Machine-learning estimates, not calculations

Task: estimate the estimated r2SCAN result for diffusion of beryllium-site tungsten via beryllium vacancies in wurtzite BeO (No. 186) (q=+2).
Answer: migration barrier 2.88 eV

Q: What does ML-r2SCAN give for platinum hopping between interstitial positions in zinc-blende CdTe (No. 216) (q=+1)?
A: The migration barrier is 0.48 eV.

Q: What does ML-estimated r2SCAN give for He migration by the interstitial mechanism in ZnTe (F-43m) (zinc-blende, charge 0)?
A: The migration barrier is 0.71 eV.

Task: estimate the surrogate r2SCAN result for iron hopping between interstitial positions in bixbyite Sc2O3 (No. 206) (q=0).
Answer: migration barrier 0.95 eV

Q: What does ML-estimated HSE06 give for diffusion of carbon-site sulfur via carbon vacancies in 4H-SiC (No. 186) (q=-2)?
A: The migration barrier is 4.09 eV.

Q: What does surrogate r2SCAN give for Ni migration by the interstitial mechanism in GaN (P63mc) (wurtzite, charge +3)?
A: The migration barrier is 1.36 eV.

Task: estimate the ML-estimated HSE06 result for manganese hopping between interstitial positions in rutile SnO2 (No. 136) (q=+1).
Answer: migration barrier 0.5 eV

Task: estimate the ML-r2SCAN result for tungsten hopping between interstitial positions in ordered zinc-blende GaInAs2 (No. 115) (q=+2).
Answer: migration barrier 1.04 eV

Task: estimate the ML-predicted HSE06 result for sulfur hopping between interstitial positions in tetragonal ZrO2 (No. 137) (q=0).
Answer: migration barrier 0.94 eV

Task: estimate the surrogate r2SCAN result for fluorine hopping between interstitial positions in fcc Rh (No. 225).
Answer: migration barrier 0.73 eV

Task: estimate the surrogate r2SCAN result for nitrogen hopping between interstitial positions in bixbyite In2O3 (No. 206) (q=+5).
Answer: migration barrier 1.5 eV

Task: estimate the ML-predicted HSE06 result for diffusion of aluminum-site carbon via aluminum vacancies in θ-Al2O3 (No. 12) (q=-2).
Answer: migration barrier 3.41 eV

Q: What does surrogate HSE06 give for diffusion of germanium-site nickel via germanium vacancies in diamond-cubic Ge (No. 227) (q=-2)?
A: The migration barrier is 1.19 eV.

Task: estimate the ML-estimated r2SCAN result for calcium hopping between interstitial positions in rhombohedral AlLaO3 (No. 167) (q=+2).
Answer: migration barrier 1.61 eV

Q: What does ML-HSE06 give for chromium hopping between interstitial positions in diamond-cubic Si (No. 227) (q=0)?
A: The migration barrier is 0.88 eV.

Task: estimate the ML-estimated r2SCAN result for Si migration by the interstitial mechanism in HfZrO4 (Pc) (ordered ferroelectric, charge 0).
Answer: migration barrier 1.25 eV

Q: What does surrogate HSE06 give for Pd migration by the interstitial mechanism in ZnS (F-43m) (zinc-blende, charge +3)?
A: The migration barrier is 0.88 eV.

Task: estimate the estimated HSE06 result for gallium hopping between interstitial positions in zinc-blende ZnSe (No. 216) (q=+1).
Answer: migration barrier 0.97 eV

Task: estimate the estimated r2SCAN result for argon hopping between interstitial positions in wurtzite AlN (No. 186) (q=0).
Answer: migration barrier 1.07 eV

Q: What does ML-estimated r2SCAN give for diffusion of oxygen-site nitrogen via oxygen vacancies in rutile GeO2 (No. 136) (q=+3)?
A: The migration barrier is 2.27 eV.

Q: What does ML-r2SCAN give for ruthenium hopping between interstitial positions in orthorhombic Si2N2O (No. 36) (q=+1)?
A: The migration barrier is 0.64 eV.

Task: estimate the ML-HSE06 result for diffusion of aluminum-site silicon via aluminum vacancies in zinc-blende AlAs (No. 216) (q=-2).
Answer: migration barrier 2.43 eV

Q: What does estimated r2SCAN give for Pt migration by the interstitial mechanism in Si3N4 (P63/m) (β-phase, charge +2)?
A: The migration barrier is 0.67 eV.

Q: What does ML-estimated r2SCAN give for diffusion of oxygen-site arsenic via oxygen vacancies in zircon-type HfSiO4 (No. 141) (q=+1)?
A: The migration barrier is 2.88 eV.

Q: What does estimated r2SCAN give for diffusion of platinum-site scandium via platinum vacancies in fcc Pt (No. 225)?
A: The migration barrier is 1.51 eV.

Task: estimate the estimated r2SCAN result for diffusion of oxygen-site nitrogen via oxygen vacancies in β-Ga2O3 (No. 12) (q=+3).
Answer: migration barrier 1.78 eV

Q: What does estimated HSE06 give for phosphorus hopping between interstitial positions in bixbyite Y2O3 (No. 206) (q=+5)?
A: The migration barrier is 2.81 eV.

Task: estimate the ML-estimated HSE06 result for Nb migration by the vacancy mechanism in CaF2 (Fm-3m) (fluorite-type, on Ca's site, paired with a vacancy of Ca, charge -1).
Answer: migration barrier 2.56 eV

Task: estimate the ML-predicted r2SCAN result for germanium hopping between interstitial positions in bulk 2H-WSe2 (No. 194) (q=+2).
Answer: migration barrier 1.43 eV

Task: estimate the surrogate r2SCAN result for diffusion of oxygen-site iodine via oxygen vacancies in anatase TiO2 (No. 141) (q=+3).
Answer: migration barrier 2.29 eV

Q: What does ML-HSE06 give for iodine hopping between interstitial positions in zinc-blende InP (No. 216) (q=+1)?
A: The migration barrier is 1.12 eV.

Q: What does surrogate r2SCAN give for diffusion of oxygen-site fluorine via oxygen vacancies in α-quartz SiO2 (No. 154) (q=+3)?
A: The migration barrier is 3.31 eV.